LuBO3 (lutetium borate) (R-3c) by ML-HSE06 hybrid DFT → estimated band gap 6.91 eV
La2CdAlSe5 (Cmc21) by ML-HSE06 hybrid DFT → estimated band gap 0.00 eV